# Output of a DFT surrogate for real and hypothetical materials

[ML-r2SCAN meta-GGA] Th2TaIn4Ag26 [Cmcm]: mean linear thermal expansion at 300 K = 18.3 ppm/K
[ML-r2SCAN+U] Ti2NiO4 [I4_1/a]: mean linear thermal expansion at 300 K = 6.0 ppm/K